# Output of a DFT surrogate (not calculations)

Q: What does ML-r²SCAN give for Ca2OSe in F222?
A: The Debye characteristic temperature from the first moment of the phonon spectrum is 417 K.

Task: estimate the ML-r²SCAN + spin-orbit coupling result for AcHf2In6Cu7O18 in R-3.
Answer: E_g (r2SCAN+SOC) 1.07 eV

Q: What does ML-r²SCAN give for Te3Sc7Si4 in I4mm?
A: The reflectivity at 633 nm is 44.8 %.

Q: What does ML-r²SCAN give for Sr2CuO2Cl in R-3m?
A: The largest magnetic moment from the spin density integrated over an atomic sphere is 0.77 μB.